non-crystalline aluminum silicon yttrium tantalum oxide (Al0.31Si0.28Y0.23Ta0.18O1.82) by an ML model of a learned potential => ρ 4.31 g/cm³
Pr2O3 (praseodymium(III) oxide) in Fdd2 by ML-G0W0 with spin-orbit coupling (remark: 4f levels left out) => predicted bandgap 5.35 eV